Surrogate-model predictions

crystal & space group & system & theory & binding energy E$_{b}$ for (La$_{Hf}$–Li$_{i}$)′′′ formed from La$_{Hf}$′ + Li$_{i}$′′ (positive if bound) [eV] \\
\hline
HfO2 & Pca21 & La on Hf's site next to interstitial Li & ML-HSE06 & 0.35 \\